Crystal	Space group	Case	Theory	Remark	Result
C₁₂H₃₄Cl₆O₁₄Tb₂	P1̄, #2	-	ML-r²SCAN+rVV10	-	hole effective mass mh* 10.6 m₀
non-crystalline 50.4Ta₂O₅-24.1ZrO₂-18SiO₂-7.5TiO₂ (mol%)	-	-	ML-r²SCAN with HSE06's shift	a learned potential made the glass; this method failed a lab check	predicted Tauc gap 4.68 eV
Ba₂SrO₃	Immm, #71	point defect La(Sr), in the growth that favours it most	ML-r²SCAN with HSE06 band edges	further charges may be stable	energy of defect formation with the Fermi level at the gap centre -1.71 eV
Sr₄AlSb₄	P4₂/nmc, #137	-	ML-r²SCAN+rVV10	-	unscreened plasma frequency 1.77 eV